Estimates, from a fitted model

# ML-estimated bandgap [electron volts]; ML-estimated thermal expansion coefficient α [×10⁻⁶ K⁻¹]; ML-estimated volume per atom [Å³]; ML-estimated polycrystalline shear modulus [GPa]; ML-estimated formation enthalpy [eV/atom]
Ca₃In₁.₉Ga₀.₁P₄, 1.53, 12.8, 24, 32.5, -1.0
Tb(BiS₂)₃, 0.92, 14.1, 25, 25.1, -0.8
Ca₂In₂O₅, 3.61, 10.3, 14.1, 47.4, -2.5
VAsOs, 0.64, 7.1, 15.5, 66, -0.31
CeSP, 0.73, 12.8, 22, 45.8, -1.8
NaAsP₂Se₆, 1.99, 19.8, 26, 10.1, -0.37
SrSe₀.₅₂S₀.₄₈, 3.94, 14.2, 29, 32.2, -2.4
CuO₈Sr₂TeTi, 2.54, 9.6, 12.8, 54, -2.4
Cd₀.₆₄Zn₀.₃₆Se, 1.99, 5.7, 26, 19.3, -0.77
Ca₃.₄Tb₀.₆Bi₃, 0.28, 16.3, 32, 24.1, -1.0
Sr₃Y₂MoO₉ (#164), 2.83, 9.8, 14.1, 65, -3.2
ReBr₅ (#14), 1.09, 31.0, 30, 6.4, -0.42
BiSeCl, 1.52, 20.4, 27, 12.7, -0.67
AgIn0.8Ga0.2GeSe4, 1.73, 9.0, 26, 17.1, -0.44
BaSnN₂, 1.74, 8.9, 18.1, 40.6, -0.52
NaBi(MoO4)2, 2.95, 14.5, 13.6, 29.4, -1.9